# ML estimates

Y2Fe4InSb3 (P-4m2) / ML-r²SCAN / wavelength of the reflectance dip: 492 nm
CaLa<sub>2</sub>Sn<sub>2</sub> (P4/mbm, No. 127) / ML-r²SCAN / wavelength of the reflectance dip: 518 nm